{"formula": "amorphous Y24Te58Sb18", "xc": "ML-r2SCAN+rVV10", "remark": "a learned potential made the glass", "formation energy per atom [eV/atom]": -0.6}
{"formula": "β-Al0.75In0.5Ga0.75O3/β-(Al0.375Ga0.625)2O3, pseudomorphic on β-Al0.5In0.25Ga1.25O3(010)", "xc": "an ML model of a dielectric-dependent hybrid+SOC", "remark": "this method failed a lab check", "valence band offset of β-Al0.75In0.5Ga0.75O3 with respect to β-Al0.75Ga1.25O3 [eV]": 0.0}
{"formula": "CuSnAs2", "sg": "Pmn2_1, No. 31", "xc": "ML-r2SCAN", "predicted bandgap energy [eV]": 0.0}
{"formula": "non-crystalline Si0.66B0.34O0.877N0.635", "xc": "ML-r2SCAN+rVV10", "remark": "a learned potential made the glass", "formation energy per atom [eV/atom]": -2.0}